# Approximate values from a learned model for real and hypothetical materials

At the ML-r²SCAN level, ZnMgCu₂Na₂Te₄ (space group Pm, no. 6) shows a hole polaron binding energy of 25.4 meV.